Read every value below as a machine-learned estimate of what the stated method would give, not as a calculation or measurement. Some random noise has been added.

The value we adopt for the ML-estimated HSE06 pair binding energy (neutral charge states, negative if unbound) of interstitial Na and one Ru atom in an interstitial position in adjacent positions in the GaSb lattice is 1.17 eV.
In this work, the defect binding energy (pair and separate parts all uncharged, positive means bound) for one Zr atom in an interstitial position and the P_N substitutional defect on neighbouring sites in GaN (P63mc) at the ML-estimated HSE06 level is about 1.19 eV.
Property: binding energy (neutral pair relative to its separate neutral parts, positive if bound); system: a pair of adjacent defects in monolayer WS2 comprising a single C adatom and the As-on-S substitution; ML-estimated HSE06 value: 0.19 eV.
Result for interstitial Nb and the Hf interstitial in adjacent positions in the α-Al2O3 lattice, ML-estimated HSE06 level, pair stabilization energy (energy saved by combining two neutral defects into a neutral complex): 1.5 eV.
The ML-estimated HSE06 value of the neutral complex binding energy for a complex of the In-on-Zn substitution and a single Sc atom replacing Zn at nearest-neighbour separation in ZnTe is 0.67 eV.
If ML-estimated HSE06 is used for WSe2 (P63/mmc) with B at an interstitial site sitting right next to a single Mn interstitial, the resulting binding energy (neutral pair relative to its separate neutral parts, positive if bound) is about 2.0 eV.
Note that the ML-estimated HSE06 defect binding energy (pair and separate parts all uncharged, positive means bound) for the 1NN complex of P at a site normally held by N with a single Ga vacancy in GaN is 3.98 eV.
In ML-estimated HSE06, the association energy (energy released on pairing, with all species neutral) associated with the nearest-neighbour pair of the H-on-O substitution and one Hf atom in an interstitial position in rutile GeO2 is 0.96 eV.
Q: What is the ML-estimated HSE06 neutral-state binding energy for the F-on-P substitution and the S_P substitutional defect side by side in zinc-blende InP? A: 0.7 eV.
Note that the ML-estimated HSE06 binding energy (energy released when two neutral defects form a neutral pair) for the nearest-neighbour configuration of a vacancy left by a missing O atom and a single Y atom replacing Ga in crystalline InGaZnO4, with Ga and Zn ordered in rows is -0.2 eV.
The neutral-pair binding energy obtained with ML-estimated HSE06 for the Zn_Ga substitutional defect directly beside an extra Cu atom between lattice sites in zinc-blende GaSb is 1.23 eV.
According to ML-estimated HSE06, the defect-pair binding energy (all species neutral, positive for attraction) for one Sb atom in place of a host N atom immediately neighbouring Mn at a site normally held by Si in Si3N4 (P63/m) equals 2.3 eV.
Modelling a pair of adjacent defects in BAs (F-43m) comprising a single S atom replacing As and substitutional Ni on the B site with ML-estimated HSE06, one finds that the binding energy (drop in energy from two distant neutral defects to one neutral pair) is 1.37 eV.
Property: neutral-pair binding energy (positive when the pair is more stable than its separate neutral parts); system: the H interstitial as a nearest neighbour of the Bi_O substitutional defect in MgO; ML-estimated HSE06 value: 5.3 eV.
For a system consisting of an extra Ni atom between lattice sites immediately neighbouring an extra Ni atom between lattice sites in Al2O3 (C2/m), the ML-estimated HSE06 pair stabilization energy (energy saved by combining two neutral defects into a neutral complex) is 1.54 eV.
With ML-estimated HSE06, the neutral binding energy (referenced to the two isolated neutral defects, positive if pairing is favoured) for the nearest-neighbour pair of a single H atom replacing O and Mo substituting for Ti in rutile TiO2 is -0.4 eV.
Evaluating the neutral-pair binding energy for a complex of Na at a site normally held by Ti and Li at an interstitial site at nearest-neighbour separation in tetragonal SrTiO3 with ML-estimated HSE06 gives 3.7 eV.
As for the Sr-on-Te substitution and an adsorbed B atom on neighbouring sites in monolayer MoTe2, the neutral-state binding energy with ML-estimated HSE06 comes out at -0.2 eV.
